Machine-learning estimates, not calculations

estimated HSE06 predicts that Cl on O's site next to Nb on Al's site in alpha-Al2O3 [R-3c] has a binding energy of the complex (positive if bound) for Fermi energy at the valence band edge of -0.73 eV.
surrogate HSE06 gives a N self-interstitial next to a Ba substitutional on Al (N_i–Ba_Al) in AlN (aluminum nitride) a binding energy of the complex (positive if bound) for neutral pair from neutral constituents of 2.04 eV.
estimated HSE06 gives Ni on Hf's site next to W on Hf's site in HfO2 [Pca21] a binding energy of the complex (positive if bound) for neutral pair from neutral constituents of 4.19 eV.
surrogate HSE06 predicts that vanadium in an interstitial position next to C in an interstitial position in Si (silicon) has a binding energy of the complex (positive if bound) for (C_i–vanadium_i)[+1] from C_i[0] + vanadium_i[+1] of 2.08 eV.